{"compound": "CdZnCl4", "space_group": "C2/m", "method": "ML-r2SCAN+rVV10 shifted to the HSE06 gap", "direct absorption onset at α = 10 μm⁻¹ [eV]": 6.10}
{"compound": "Cs2ZnPu3S12", "space_group": "R-3m", "method": "ML-r2SCAN shifted to the HSE06 gap", "direct absorption onset at α = 10 μm⁻¹ [eV]": 1.51}
{"compound": "CrMnLaBa₃O₈", "space_group": "Amm2", "method": "ML-r2SCAN+U shifted to the HSE06 gap", "direct absorption onset at α = 10 μm⁻¹ [eV]": 3.98}
{"compound": "Ag₅ErSe₂S₂", "space_group": "P4₂/mmc", "method": "ML-r2SCAN shifted to the HSE06 gap", "direct absorption onset at α = 10 μm⁻¹ [eV]": 2.55}
{"compound": "Ag2CoCrF7", "space_group": "Imma", "method": "ML-r2SCAN+U shifted to the HSE06 gap", "direct absorption onset at α = 10 μm⁻¹ [eV]": 5.70}
{"compound": "C₁₆H₁₂CuZr₄O₄", "space_group": "C2/c", "method": "ML-r2SCAN+rVV10 shifted to the HSE06 gap", "direct absorption onset at α = 10 μm⁻¹ [eV]": 3.22}
{"compound": "C₁₈F₁₈CoN₄O₆", "space_group": "P1̄", "method": "ML-r2SCAN+rVV10 shifted to the HSE06 gap", "direct absorption onset at α = 10 μm⁻¹ [eV]": 4.38}
{"compound": "Hf₃O₄H₄", "space_group": "C2/m", "method": "ML-r2SCAN+U shifted to the HSE06 gap", "direct absorption onset at α = 10 μm⁻¹ [eV]": 4.75}